Approximate values: calculated results with some random noise added.

Going by approximate r2SCAN+rVV10, the work per unit area to separate the interface into two free surfaces for P63/mmc Al5C3N(0001) on Pnma Tl2BeF4(100) should be about 0.12 J/m^2.
Note that the approximate r2SCAN+rVV10 work per unit area to separate the interface into two free surfaces for ZrIr3(110) (Pm-3m) on a Co2FeAl(110) (Fm-3m) substrate is 4.79 J/m^2.
For reference, the approximate r2SCAN+rVV10 work per unit area to separate the interface into two free surfaces for SiGe(110) (F-43m) on a cadmium diphosphide (100) (Pna2_1) substrate is 1.8 J/m^2.
The reversible work per unit area to separate the interface into two free surfaces obtained with approximate r2SCAN+rVV10 for Hf(0001) on NaCl(001) (rock salt structure) (remark: this method failed a lab check: a work of adhesion's change between two substrates) is 0.28 J/m^2.
Here the work per unit area to separate the interface into two free surfaces for Ti2AlN(10-10) (P6_3/mmc) on a TiTc(110) (Pm-3m) substrate is given by approximate r2SCAN+rVV10 as 2.99 J/m^2.
